Estimates, from a fitted model

Columns: ML-estimated Debye temperature [K]; ML-estimated shear modulus [GPa]; ML-estimated bulk modulus K [GPa]
VCdBi2 137, 21.2, 51
Fe1.96Cl0.7Rh5B2 336, 75, 218
Sc1.39Gd0.61Se3 266, 34.1, 67
Al5Rh2 500, 83, 146
ZrPt2Co (Pnma) 324, 93, 218
ZrHoP 312, 59, 101
Mo5Si0.53P2.47 (I4/mcm) 441, 111, 250
Ba0.85Ni0.4As12Ir3.6 303, 66, 133
LaPt0.86Si1.14 (P6/mmm) 250, 34.0, 117
Ti2AlC0.2N0.8 719, 118, 168
Sn4Pt2O 192, 32.8, 113
TaCo2B2 (Cc) 509, 161, 289
Hf5Co0.27Ge2.73 297, 82, 136
Mn2.6Al0.06Rh5B2 358, 86, 215
BaSc2Si2.4Ge0.6O10 559, 63, 123
Pt5Be 265, 81, 269
LuAl2Mg5 365, 32.1, 53
Pr3Co4Sn13 266, 43.4, 85
TmCoSi 363, 71, 121
CaCuBi2 166, 19.2, 52
Cu5Si3 417, 60, 129
Sr2YBiO6 409, 64, 128
Cs1.1Rb0.9 45.6, 0.79, 2.19
BeGaCo1.84Ru0.16 516, 99, 192